Surrogate-model predictions

* monoclinic ZrO2, La_Zr-Na_i complex: ML-estimated HSE06 (remark: shallow levels aren't counted) thermodynamic +2/+1 level above the valence band 0.27 eV
* wurtzite GaN, As_N-F_i complex: ML-HSE06 (remark: shallow levels aren't counted) ε(+2/+1) referenced to the valence band edge 0.61 eV
* 3C-SiC, Ag on Si's site next to interstitial Co: ML-estimated HSE06 Fermi-level-dependent binding energy at mid-gap 2.08 eV
* HfO2 [Pca21], N interstitial with charge -3, polar orthorhombic: ML-r2SCAN migration barrier 1.33 eV
* bulk hexagonal BN, C on N's site next to Cl on N's site: ML-HSE06 (remark: shallow levels aren't counted) transition level for +2/+1 relative to the VBM 0.23 eV
* beta-Ga2O3 [C2/m], nearest-neighbour configuration of the Fe_Ga substitutional defect and Cu at an interstitial site: surrogate HSE06 (remark: shallow levels aren't counted) transition level above valence band (+2/+1) 1.94 eV
* AlN [P63mc], Bi migration by the interstitial mechanism, wurtzite, charge +1: estimated r2SCAN long-range migration barrier 1.35 eV
* cuprite Cu2O, Zr occupying one Cu site in the first coordination shell of substitutional N on the O site: ML-predicted HSE06 (remark: shallow levels aren't counted) E_C − ε(+1/0) 1.9 eV
* SiGe, interstitial Cu carrying total charge -1, ordered zinc-blende: ML-estimated HSE06 migration barrier 0.69 eV
* low quartz (SiO2), first-neighbour pair formed by one Ca atom in place of a host Si atom and interstitial Na: surrogate HSE06 (remark: shallow levels aren't counted) CBM-referenced depth of ε(+2/+1) 7.45 eV
* Si3N4, mobile interstitial Fe [+2], β-phase: ML-predicted r2SCAN rate-limiting migration barrier 0.37 eV
* rutile TiO2 [P42/mnm], molybdenum in place of one titanium atom next to yttrium at a titanium site: ML-estimated HSE06 (remark: shallow levels aren't counted) +1/0 level, VBM-referenced 2.36 eV
* zinc-blende GaAs, Li_Ga-Li_i complex: ML-predicted HSE06 binding energy with pair and constituents neutral 1.96 eV
* Si, Lu(i), q = +3, diamond-cubic: ML-estimated HSE06 diffusion barrier 1.36 eV
* α-Al2O3 [R-3c], H at an interstitial site directly beside one Li atom in an interstitial position: surrogate HSE06 (remark: shallow levels aren't counted) ε(+2/0) − E_V 4.89 eV
* diamond-cubic Ge [Fd-3m], Ba at a site normally held by Ge and substitutional B on the Ge site on neighbouring sites: surrogate HSE06 binding energy of the -1 complex 0.74 eV
* In2O3, Ta_In + V_In complex in charge state -2, bixbyite: ML-r2SCAN migration barrier 2.92 eV
* rhombohedral LaAlO3, complex of Mg at an Al site and an extra, interstitial Li atom: surrogate HSE06 binding energy (positive if they attract) (Fermi level at the conduction band's bottom) 0.27 eV
* zinc-blende InP [F-43m], nearest-neighbour pair of one H atom in an interstitial position and the Na-on-In substitution: estimated HSE06 binding energy (positive if they attract) (Na_In(-2) + H_i(+1) → Na_In–H_i(-1)) 1.3 eV
* crystalline InGaZnO4, with Ga and Zn ordered in rows, S on O's site next to interstitial Cr: ML-HSE06 neutral complex dissociation energy 0.27 eV
* zinc-blende GaSb, +2 state of interstitial Mo: surrogate r2SCAN migration barrier 1.06 eV
* garnet Y3Al5O12, diffusing Ga interstitials with charge +1: ML-estimated HSE06 migration barrier 0.63 eV
* HfZrO4 [Pc], O_i defect with a single Zn atom replacing Hf as its nearest neighbour, an ordered alloy: estimated HSE06 (remark: shallow levels aren't counted) energy of the -2/-4 transition above the valence band top 2.62 eV
* SnO [P4/nmm], sulfur hopping via vacancies, tetragonal, on O's site, paired with a vacancy of O, charge 0: surrogate r2SCAN migration energy 1.95 eV